Specification: ML-estimated coefficient of thermal conductivity of TlTmO₃, 6.7 W/(m K)
Caption: Zn₀.₈Be₀.₂Se unit cell. ML-estimated thermal conductivity κ: 4.4 W/(m K).
Input parameters for Sr₂P (No. 189): ML-estimated coefficient of thermal conductivity = 4.4 W/(m K)
Specification: ML-estimated total thermal conductivity of Ge₂Ru, 6.2 W/(m K)
Regarding Mn₂Na₆O₅, its ML-estimated thermal conductivity is 4.60 W/m·K.
Ca0.5Sr0.5F2 has a room-temperature ML-estimated room-temperature thermal conductivity of 3.3 W/(m K).
SrSm₂S₄ -> ML-estimated thermal conductivity λ: 0.0208 W/(cm K)
TiNa₈P₄ -> ML-estimated thermal conductivity κ: 1.0 W/m·K